Surrogate-model predictions

{"formula": "Hf2S (0001)/RuAs2 (101) junction", "xc": "surrogate r²SCAN+rVV10", "remark": "this method failed a lab check: work of separation", "work of separation [J/m²]": 4.07}
{"formula": "Au (100)/BaO2 (110) junction", "xc": "surrogate r²SCAN+rVV10", "remark": "this method failed a lab check: work of separation", "work of separation [J/m²]": 0.76}
{"formula": "I4/mmm TaNi2(001) on Pnma Sr3SiO(010)", "xc": "surrogate r²SCAN+rVV10", "remark": "this method failed a lab check: work of separation", "work of separation [J/m²]": 1.67}
{"formula": "WS2 (0001)/CaTiO3 (100) junction", "xc": "surrogate r²SCAN+rVV10", "work of separation [J/m²]": 0.3}
{"formula": "Ag (111) bonded to Ti2N (110)", "xc": "surrogate r²SCAN+rVV10", "remark": "this method has passed no lab check, and failed one on pairs that react", "work of separation [J/m²]": 2.44}
{"formula": "TaN (10-10) (P-62m)/CaAg (111) junction", "xc": "surrogate r²SCAN+rVV10", "work of separation [J/m²]": 2.89}
{"formula": "BaPdS2 (110)/RbDyO2 (10-14) junction", "xc": "surrogate r²SCAN+rVV10", "work of separation [J/m²]": 0.56}
{"formula": "Fm-3m Au(100) on P6/mmm MgB2(10-11)", "xc": "surrogate r²SCAN+rVV10", "work of separation [J/m²]": 2.43}
{"formula": "R-3m RbLuSe2(11-20) on P4mm BaTiO3(100)", "xc": "surrogate r²SCAN+rVV10", "work of separation [J/m²]": 0.94}
{"formula": "Os(0001) on WB(112) (α-MoB structure)", "xc": "surrogate r²SCAN+rVV10", "remark": "this method has passed no lab check, and failed one on pairs that react", "work of separation [J/m²]": 5.29}
{"formula": "F-43m NbFeSb(110) on Aea2 Si2CN4(100)", "xc": "surrogate r²SCAN+rVV10", "work of separation [J/m²]": 1.66}
{"formula": "TiO (201)/LaH2 (110) junction", "xc": "surrogate r²SCAN+rVV10", "work of separation [J/m²]": 1.57}
{"formula": "Pt2Si (100)/Pd4Se (100) junction", "xc": "surrogate r²SCAN+rVV10", "work of separation [J/m²]": 3.47}
{"formula": "R-3m Y2C(0001) on Fm-3m NdTe(100)", "xc": "surrogate r²SCAN+rVV10", "work of separation [J/m²]": 1.36}
{"formula": "Os (0001) bonded to TiC (110)", "xc": "surrogate r²SCAN+rVV10", "remark": "this method has passed no lab check, and failed one on pairs that react", "work of separation [J/m²]": 5.41}
{"formula": "P6/mmm TaB2(10-11) on Immm CsO(010)", "xc": "surrogate r²SCAN+rVV10", "remark": "this method failed a lab check: work of separation", "work of separation [J/m²]": 0.79}
{"formula": "hexagonal YSi2 (10-10)/GaAs (100) junction", "xc": "surrogate r²SCAN+rVV10", "remark": "this method failed a lab check: work of separation", "work of separation [J/m²]": 2.12}
{"formula": "In (001)/KBrO3 (11-20) junction", "xc": "surrogate r²SCAN+rVV10", "remark": "this method failed a lab check: work of separation", "work of separation [J/m²]": 0.42}
{"formula": "CaMoO4 (001)/KAlF4 (001) junction", "xc": "surrogate r²SCAN+rVV10", "work of separation [J/m²]": 0.25}
{"formula": "WSi2 (001)/NaF (100) junction", "xc": "surrogate r²SCAN+rVV10", "remark": "this method failed a lab check: work of separation", "work of separation [J/m²]": 0.34}
{"formula": "V (110)/GaGeTe (0001) junction", "xc": "surrogate r²SCAN+rVV10", "remark": "this method failed a lab check: work of separation", "work of separation [J/m²]": 1.41}
{"formula": "BaPbO3 (100)/ZnSnAs2 (110) junction", "xc": "surrogate r²SCAN+rVV10", "work of separation [J/m²]": 2.28}
{"formula": "Pnma Ir3Si4(100) on P63/mmc Cr2AlC(0001)", "xc": "surrogate r²SCAN+rVV10", "work of separation [J/m²]": 4.34}
{"formula": "Pd (111) bonded to TaN-terminated ε-TaN-type TaN (11−21)", "xc": "surrogate r²SCAN+rVV10", "remark": "this method has passed no lab check, and failed one on pairs that react", "work of separation [J/m²]": 3.83}